Estimated by a model fitted to DFT

compound & method & remark & work of separation [J/m^2] \\
\hline
P21/m Pt6Si5(001) on Fm-3m LiCl(100) & ML-r2SCAN+rVV10 & this method failed a lab check: work of separation & 0.37 \\
hcp Er(10-10)/tetragonal WO3(001) & ML-r2SCAN+rVV10 & this method failed a lab check: work of separation & 4.23 \\
cubic FeRh(111)/rutile IrO2(100) & ML-r2SCAN+rVV10 & - & 4.1 \\
Im-3m Mo(100) on P-3m1 TiTe2(0001) & ML-r2SCAN+rVV10 & - & 2.26 \\